Estimates for ideal, clean interfaces

compound	method	remark	work of separation [J/m²]
NdZn(110) (Pm-3m) on top of Pd4Se(100) (P-42_1c)	ML-estimated r²SCAN+rVV10	-	3.6
TaNi2(001) (I4/mmm) on top of SrTiN2(001) (P4/nmm)	ML-estimated r²SCAN+rVV10	this method failed a lab check: work of separation	1.4
Cmce CoGe2(110) on F-43m GaSb(110)	ML-estimated r²SCAN+rVV10	this method failed a lab check: work of separation	1.4
In(101) on top of SnO(001)	ML-estimated r²SCAN+rVV10	this method failed a lab check: a work of adhesion's change between two substrates	0.4
RbLuO2(10-14) (R-3m) on top of InN(10-10) (P6_3mc)	ML-estimated r²SCAN+rVV10	-	1
Ba2ZnN2(001) (I4/mmm) on top of MgSe2(100) (Pa-3)	ML-estimated r²SCAN+rVV10	-	0.7
TiNiSn(110) (F-43m) on top of CuInSe2(101) (I-42d)	ML-estimated r²SCAN+rVV10	-	1.8
WS2(0001) (P6_3/mmc) on top of Ba3P2O8(0001) (R-3m)	ML-estimated r²SCAN+rVV10	-	0.3
R-3 CaSnO3(01-12) on R-3m NaN3(01-12)	ML-estimated r²SCAN+rVV10	-	0.6
KNdS2(10-14) (R-3m) on top of AlInP2(100) (P-4m2) [zincblende (110)]	ML-estimated r²SCAN+rVV10	-	0.6
R-3m Y2C(0001) on Fm-3m SnF3(111)	ML-estimated r²SCAN+rVV10	this method failed a lab check: work of separation	4.4
La2Pd2O5(110) (P4_2/m) on top of CdAs2(110) (I4_122)	ML-estimated r²SCAN+rVV10	-	1.1
P4/mmm CoPt(101) on F-43m CdS(110)	ML-estimated r²SCAN+rVV10	this method failed a lab check: work of separation	1.3
Zr5Te4(100) (I4/m) on top of ZrH2(101) (I4/mmm)	ML-estimated r²SCAN+rVV10	-	0.7
TaIr3(111) (Pm-3m) on top of Ti3SiC2(0001) (P6_3/mmc)	ML-estimated r²SCAN+rVV10	-	5.6
LiI(100) (Fm-3m) on top of NiO(100) (Fm-3m)	ML-estimated r²SCAN+rVV10	-	0.5
RuO2(100) (P4_2/mnm) on top of Ir(110) (Fm-3m)	ML-estimated r²SCAN+rVV10	-	2.9
CuPd(110) on top of Ta2Si(101)	ML-estimated r²SCAN+rVV10	this method has passed no lab check, and failed one on pairs that react	4.3
Mo(110) (Im-3m) on top of ZrMo2(100) (Fd-3m)	ML-estimated r²SCAN+rVV10	-	5
ZrB2(0001) (P6/mmm) on top of Pd(110) (Fm-3m)	ML-estimated r²SCAN+rVV10	-	5.4
CaAg(010) (Cmcm) on top of Cu3Au(111) (Pm-3m)	ML-estimated r²SCAN+rVV10	-	2
P-43m Cu3TaS4(110) on Fm-3m KCl(110)	ML-estimated r²SCAN+rVV10	-	0.5
ErMg(110) (Pm-3m) on top of Rh2O3(001) (Pbcn)	ML-estimated r²SCAN+rVV10	this method failed a lab check: work of separation	5.3
PtSb(10-10) (P6_3/mmc) on top of SrTiO3(100) (Pm-3m)	ML-estimated r²SCAN+rVV10	this method failed a lab check: work of separation	0.5
Rh(110) (Fm-3m) on top of TaNi2(110) (I4/mmm)	ML-estimated r²SCAN+rVV10	-	5.1
WB2(0001) (P6_3/mmc) on top of SrBiO3(011) (P2_1/c)	ML-estimated r²SCAN+rVV10	this method failed a lab check: work of separation	3.2
ZrSi2(010) (Cmcm) on top of NbN(10-12) (P-6m2)	ML-estimated r²SCAN+rVV10	-	4.2
Pb(001) on top of ZrSi(210)	ML-estimated r²SCAN+rVV10	this method has passed no lab check, and failed one on pairs that react	1.3
CoSn2(101) (I4/mcm) on top of BaSnO3(100) (Pm-3m)	ML-estimated r²SCAN+rVV10	this method failed a lab check: work of separation	1.2
ThCl4(001) (I4_1/amd) on top of SrHfO3(010) (Pnma)	ML-estimated r²SCAN+rVV10	-	0.9
YCo5(10-10) (P6/mmm) on top of LuMg(110) (Pm-3m)	ML-estimated r²SCAN+rVV10	-	4.3
Zr5Te4(110) (I4/m) on top of TaN(11-20) (P-6m2)	ML-estimated r²SCAN+rVV10	-	2